Estimates, from a fitted model

Columns: ML-estimated bulk modulus K [GPa]; ML-estimated thermal conductivity [W/(m K)]
BaCaGe | 32 1.07
Ba<sub>4</sub>LiH<sub>9</sub> | 32 2.19
SrF<sub>9</sub>Ge<sub>4</sub> | 25 0.88
RbNb<sub>3</sub>(GeO<sub>6</sub>)<sub>2</sub> | 80 2.19
Mg<sub>0.15</sub>Sc<sub>0.85</sub> | 53 13.2
Ba<sub>5</sub>La<sub>2</sub>Ga<sub>2</sub>B<sub>2</sub>Se<sub>14</sub> | 36 0.57
BaCs<sub>4</sub>Se<sub>3</sub> | 16 0.66
Mg4CdSe0.3Te4.7 | 39 2.21
ScClO<sub>3</sub> | 37 3.05
Ca2La(CuO2)4 | 120 2.85
AlInS<sub>3</sub> | 37 1.40
CeCo₄Sb₁₂ | 90 2.86
EuPd<sub>3</sub>B<sub>0.16</sub>Nb<sub>0.16</sub> | 130 13.1
Cr<sub>2</sub>PbO<sub>4</sub> | 130 3.38
Nb<sub>0.95</sub>Sb<sub>0.05</sub>O | 230 17.3
Tl<sub>1.7</sub>Cd<sub>0.3</sub>Mn<sub>2</sub>O<sub>7</sub> | 200 2.86
YPd<sub>3</sub>B | 150 28.0
Cs<sub>2</sub>Ce(PO<sub>4</sub>)<sub>2</sub> | 40 2.15
Li<sub>3</sub>MgBe<sub>3</sub>H<sub>11</sub> | 32 4.79
K<sub>0.08</sub>Xe<sub>0.92</sub> | 4.4 2.20
KCdZn<sub>2</sub>F<sub>7</sub> | 68 2.16
As<sub>2</sub>O<sub>13</sub> | 13 3.46
MgGeP2 | 71 21.5
Sr2CaBa2(InO4)2 | 100 1.50